Values estimated by a neural network (not first-principles results).

ML-DFT (r2SCAN) run on In7Ga2 (0001) surface (space group P-31m) finished: work function Φ = 3.95 eV